Surrogate-model predictions

We ran ML-estimated HSE06 hybrid DFT on a tantalum atom occupying an aluminum lattice site neighboring a chlorine atom occupying an oxygen lattice site in rhombohedral perovskite LaAlO3 (remark: shallow levels aren't counted) and found that its trap level Et − Ev (3+/2+) is 4.21 eV.
When a lithium interstitial neighboring a missing zirconium atom in m-ZrO2 is calculated with ML-estimated HSE06 hybrid DFT (remark: shallow levels aren't counted), the trap level Et − Ev (−/3−) is 1.74 eV.
When an oxygen atom occupying a carbon lattice site neighboring a germanium atom occupying a carbon lattice site in 3C-SiC is calculated with ML-HSE06 hybrid DFT (remark: shallow levels aren't counted), the trap level Et − Ev (2+/+) is 1.73 eV.
We ran surrogate HSE06 hybrid DFT on Mn on Al's site next to interstitial N in wurtzite AlN (P63mc) (remark: shallow levels aren't counted) and found that its trap level Et − Ev (2−/4−) is 5.47 eV.
When a titanium atom occupying a beryllium lattice site neighboring a potassium atom occupying a beryllium lattice site in wurtzite BeO is calculated with surrogate HSE06 hybrid DFT (remark: shallow levels aren't counted), the trap level Et − Ev (2+/+) is 0.79 eV.
We ran ML-predicted HSE06 hybrid DFT on Y on Al's site next to interstitial Ni in α-Al2O3 (R-3c) (remark: shallow levels aren't counted) and found that its trap level Et − Ev (3+/2+) is 0.85 eV.
When a tantalum atom occupying a zinc lattice site neighboring an aluminum atom occupying a zinc lattice site in wurtzite ZnO (P63mc) is calculated with ML-HSE06 hybrid DFT (remark: shallow levels aren't counted), the trap level Et − Ev (4+/3+) is 1.39 eV.
We ran estimated HSE06 hybrid DFT on C on Ga's site next to interstitial Cl in wurtzite GaN (P63mc) (remark: shallow levels aren't counted) and found that its trap level Et − Ev (+/0) is 2.18 eV.
We ran ML-HSE06 hybrid DFT on Zn on Ti's site next to interstitial Cu in tetragonal SrTiO3 (I4/mcm) (remark: shallow levels aren't counted) and found that its acceptor ionization energy (0/−) is 1.83 eV.
When Be on W's site next to Re on W's site in 2H-WS2 (P63/mmc) is calculated with ML-estimated HSE06 hybrid DFT (remark: shallow levels aren't counted), the trap level Et − Ev (−/2−) is 0.95 eV.
We ran ML-estimated HSE06 hybrid DFT on a copper interstitial neighboring a carbon atom occupying an oxygen lattice site in rutile SnO2 (remark: shallow levels aren't counted) and found that its trap level Et − Ev (+/0) is 2.1 eV.
When an antimony atom occupying a silicon lattice site neighboring a germanium atom occupying a silicon lattice site in beta-Si3N4 is calculated with surrogate HSE06 hybrid DFT (remark: shallow levels aren't counted), the trap level Et − Ev (+/−) is 3.49 eV.
When a substitutional zinc dopant neighboring a substitutional indium dopant in diamond cubic Si is calculated with surrogate HSE06 hybrid DFT (remark: shallow levels aren't counted), the acceptor ionization energy (0/−) is 0.51 eV.
We ran ML-predicted HSE06 hybrid DFT on F on N's site next to Sn on Si's site in Si2N2O (Cmc21) (remark: shallow levels aren't counted) and found that its trap level Et − Ev (2+/0) is 2.24 eV.
When a lithium interstitial neighboring a lithium interstitial in diamond-cubic Ge is calculated with ML-predicted HSE06 hybrid DFT (remark: shallow levels aren't counted), the trap level Et − Ev (2+/0) is 0.63 eV.
When a fluorine interstitial neighboring a tellurium atom occupying an oxygen lattice site in m-HfO2 is calculated with estimated HSE06 hybrid DFT (remark: shallow levels aren't counted), the trap level Et − Ev (6+/5+) is 0.2 eV.
When interstitial Li next to interstitial Mn in ceria (CeO2) (Fm-3m) is calculated with surrogate HSE06 hybrid DFT (remark: shallow levels aren't counted), the trap level Et − Ev (5+/4+) is 1.32 eV.
When Mo on Ga's site next to Si on O's site in beta-Ga2O3 (C2/m) is calculated with estimated HSE06 hybrid DFT (remark: shallow levels aren't counted), the trap level Et − Ev (7+/6+) is 0.72 eV.
We ran surrogate HSE06 hybrid DFT on Zn on Y's site next to a vacancy of Y in cubic Y2O3 (Ia-3) (remark: shallow levels aren't counted) and found that its trap level Et − Ev (2−/3−) is 2.22 eV.
We ran ML-HSE06 hybrid DFT on a missing zirconium atom neighboring a scandium atom occupying a zirconium lattice site in ordered Hf0.5Zr0.5O2 (Pc) (atomically ordered alloy) (remark: shallow levels aren't counted) and found that its trap level Et − Ev (2−/3−) is 1.89 eV.
We ran surrogate HSE06 hybrid DFT on a fluorine atom occupying an oxygen lattice site neighboring an arsenic atom occupying an oxygen lattice site in α-quartz SiO2 (P3221) (remark: shallow levels aren't counted) and found that its trap level Et − Ev (+/0) is 2.19 eV.
When a tin atom occupying a germanium lattice site neighboring a lanthanum atom occupying a germanium lattice site in argutite (GeO2) is calculated with estimated HSE06 hybrid DFT (remark: shallow levels aren't counted), the acceptor ionization energy (0/−) is 0.93 eV.
We ran surrogate HSE06 hybrid DFT on a chlorine atom occupying an oxygen lattice site neighboring an arsenic atom occupying an oxygen lattice site in alpha-SnO (remark: shallow levels aren't counted) and found that its trap level Et − Ev (+/0) is 0.01 eV.
We ran surrogate HSE06 hybrid DFT on a germanium atom occupying a molybdenum lattice site neighboring an iron atom occupying a molybdenum lattice site in 2H-MoS2 (P63/mmc) (remark: shallow levels aren't counted) and found that its acceptor ionization energy (0/−) is 0.26 eV.
We ran estimated HSE06 hybrid DFT on a sodium interstitial neighboring a magnesium atom occupying a tungsten lattice site in 2H-WSe2 (remark: shallow levels aren't counted) and found that its acceptor ionization energy (0/−) is 0.26 eV.
When a sodium interstitial neighboring an oxygen atom occupying an arsenic lattice site in zinc-blende GaAs is calculated with ML-HSE06 hybrid DFT (remark: shallow levels aren't counted), the trap level Et − Ev (2+/0) is 0.46 eV.